{"compound": "OsV2O6", "space_group": "Cmmm", "method": "ML-r2SCAN", "estimated band gap [eV]": 0.0}
{"compound": "HfPr5Si4 (111)", "space_group": "P4/m", "method": "ML-r2SCAN", "work function [eV]": 3.2}